YAu2In3(201) [C2/m]; ML-DFT-r2SCAN; surface energy 0.83 J/m²
a-Si12.4Y12.4Ti10.6O64.6; ML-DFT-HSE06 (remark: a learned potential made the glass); estimated gap with tail states 4.58 eV
a-Sc19.7Si11.2Y9.2O47.9N12; ML-DFT-HSE06 (remark: a learned potential made the glass); estimated gap with tail states 4.25 eV
Y2HfMg3Pd12 [P-4]; ML-DFT-r2SCAN; estimated band gap 0.00 eV
Hf2TeO6 [P-1]; ML-r2SCAN+rVV10; hole mass 1.99 m_e
BaNbO2N [P31], migration of the Ba vacancy, ion charge: 3, path: the easiest; ML-HSE06 on a learned potential's paths; migration barrier 3.01 eV
DyY6AlGa4Fe14 [Im-3m]; ML-DFT-r2SCAN; resistivity at 300 K 93 μΩ cm
Mg(OH)Br [P63mc], N on O's site; an ML model of the study of a defect (r2SCAN, against HSE06's band edges, with one trapped carrier's self-interaction removed) (remark: further charges may be stable); defect's formation energy in mid-gap, under the growth that favours it 3.35 eV